Calculated results with some random noise added

We ran approximate HSE on Ga on Hf's site next to Ta on Hf's site in HfZrO4 (Pc) (an ordered alloy) (remark: some electrons of Ga_Hf–Ta_Hf(-4) may be the host's own; the host may rearrange around Ga_Hf–Ta_Hf(-4); some electrons of Ta_Hf(-3) may be the host's own) and found that its binding energy Eb (Ga_Hf⁻¹ + Ta_Hf⁻³ → (Ga_Hf-Ta_Hf)⁻⁴, positive means attraction) is 0.35 eV.

We ran approximate HSE on La on Hf's site next to Sn on Hf's site in monoclinic HfO2 (P21/c) and found that its transition level (-1/-3) above Ev is 4.65 eV.

When diffusion of the Ag_Co-Va_Co complex in CoSi₂ (Fm3̄m) (fluorite-type) is calculated with approximate r²SCAN, the Em (3D) is 2.72 eV.

When a pair made of Cl on the O site and F on the O site in baddeleyite (ZrO₂) is calculated with approximate HSE, the transition level (0/-2) above Ev is 5.47 eV.

When diffusion of the N_Se-Va_Se complex in WSe₂ (P6₃/mmc) (bulk 2H, q=-1) is calculated with approximate r²SCAN, the migration energy in the (0 0 1) plane is 3.16 eV.

We ran approximate r²SCAN on diffusion of the Re_Ta-Va_Ta complex in TaC (Fm3̄m) (rock-salt) (remark: The lowest form has the vacancy as far from the guest as the definition allows, so they may repel, and be kept together only by the definition) and found that its Em (3D) is 5.34 eV.

When a pair made of N on the S site and Re on the Mo site in 2H-MoS₂ is calculated with approximate HSE (remark: the donor level of Re_Mo is probably too deep), the binding energy Eb (N_S⁻¹ + Re_Mo⁺¹ → (N_S-Re_Mo)⁰, positive means attraction) is 0.14 eV.

When a pair made of a Ga-on-Zn antisite and a Ga-on-Zn antisite in InGaZnO₄ (P2/m) (ordered alloy structure) is calculated with approximate HSE, the binding energy Eb (Ga_Zn⁺¹ + Ga_Zn⁺¹ → (Ga_Zn-Ga_Zn)⁺², positive means attraction) is -0.47 eV.

When C on As's site next to Si on As's site in zinc-blende GaAs (F-43m) is calculated with approximate HSE, the binding energy Eb (C_As⁻¹ + Si_As⁻¹ → (C_As-Si_As)⁻², positive means attraction) is -0.31 eV.

When Ca on Ga's site next to Fe on Ga's site in beta-Ga2O3 (C2/m) is calculated with approximate HSE, the binding energy Eb (Ca_Ga⁰ + Fe_Ga⁰ → (Ca_Ga-Fe_Ga)⁰, positive means attraction) is 0.69 eV.

We ran approximate r²SCAN on Pdᵢ diffusion in BeO (P6₃mc) (wurtzite, q=0) and found that its migration energy in the (0 0 1) plane is 0.39 eV.

When a pair made of Cl on the Te site and a vacant Te site in zinc-blende CdTe (F4̄3m) is calculated with approximate HSE, the binding energy Eb (Cl_Te⁺¹ + Va_Te⁺² → (Cl_Te-Va_Te)⁺³, positive means attraction) is -0.19 eV.

When Niᵢ diffusion in Y₃Al₅O₁₂ (Ia3̄d) (garnet, q=0) is calculated with approximate HSE, the Em (3D) is 0.22 eV.

When a pair made of N on the O site and a vacant O site in cubic Y₂O₃ (Ia3̄) is calculated with approximate HSE (remark: N_O–v_O(+6) has rearranged away from the named sites; N_O–v_O(+6) may not be converged), the binding energy Eb (N_O⁺⁴ + Va_O⁺² → (N_O-Va_O)⁺⁶, positive means attraction) is -2.44 eV.

We ran approximate HSE on a pair made of In on the Ga site and the N self-interstitial in α-GaN and found that its double donor level (+2/+1) above Ev is 0.34 eV.

When Bᵢ diffusion in Si₃N₄ (P6₃/m) (β-phase, q=-1) is calculated with approximate r²SCAN, the Em along [0 0 1] is 0.82 eV.

We ran approximate HSE on a pair made of substitutional In and Ni in an interstitial position in diamond cubic Si and found that its binding energy Eb (EF = Ev + Eg/2, positive means attraction) is -0.22 eV.

When a pair made of Al on the Ti site and Na on the Sr site in tetragonal SrTiO₃ (I4/mcm) is calculated with approximate HSE (remark: sensitive to the host's soft mode; the perfect host can distort, which the reference lacks), the binding energy Eb (EF = Ev + Eg/2, positive means attraction) is -0.06 eV.

We ran approximate HSE on a pair made of Hf on the Si site and Mg on the Si site in alpha-quartz SiO₂ and found that its double acceptor level (-1/-2) below Ec is 4.22 eV.

When O migration by the interstitial mechanism in AlAs (F-43m) (zinc-blende, charge -2) is calculated with approximate HSE, the Em (3D) is 2.61 eV.

We ran approximate HSE on Sc on Si's site in 4H-SiC (P63mc) and found that its acceptor level (0/-1) below Ec is 3.2 eV.

We ran approximate HSE on N on O's site next to P on Si's site in HfSiO4 (I41/amd) and found that its binding energy Eb (N_O⁻¹ + P_Si⁺¹ → (N_O-P_Si)⁰, positive means attraction) is 0.97 eV.

We ran approximate r²SCAN on Fᵢ diffusion in BAs (F4̄3m) (zinc-blende, q=+1) (remark: At the lowest form or the saddle a carrier is only weakly bound, and spreads over much of the supercell; The program warned of excitonic_instability at the lowest form or on the highest hop, so an electronic state may not be the lowest) and found that its Em (3D) is 1.88 eV.

When Be on B's site next to C on N's site in BN (F-43m) is calculated with approximate HSE, the binding energy Eb (p-type limit, EF = Ev, positive means attraction) is 1.36 eV.